Estimates, from a fitted model

ML-estimated band gap [eV]
YSm(AsO4)2 = 5.4
Zr0.309Al0.721Se2 = 1.5
K2Nb4O11 = 3.6
Ba0.9Sn0.1F2 (Fm-3m, No. 225) = 7.6
Cs2AgBiBr5.96I0.04 = 2.1
Cs3CeI6 = 2.8
CaCd2N2 (P-3m1, No. 164) = 1.2
FOTi = 1.5
CsGeY3S7 = 2.8
Y2RuO5 = 0.71
Ag0.9Cu2.1PS4 = 2.4
Rb2PtSe2 = 1.6
RbTbSiSnSe5 = 1.9
Zn2.75Co0.25O4 = 2.6
Co0.77Ni0.23Sb3 = 0.16
Rb2AgBiCl6 = 2.7
Rb2LaZn2TeF7 = 3.4
Y2MoS3O12 = 3.2
Cs2Ce(PO4)2 = 2.7
BaAu(BrO3)5 = 2.7
GdSbO3 = 3.2
KBiTe2 = 0.58
LiY(TeO3)2 = 3.9
NdTm3S6 = 2.3
Y4AlSbS9 = 2.1
Tm3SbO7 = 4.8
NaPrS2 (Fm-3m, No. 225) = 3.3
Sr3BiSb0.06N0.97O0.05 = 0.9
ScK0.75Cu2.25S3 = 1.7
Mg3Bi2S6 = 1.5
LaAgC2 (R-3m) = 1.4
AuSeCl = 1.8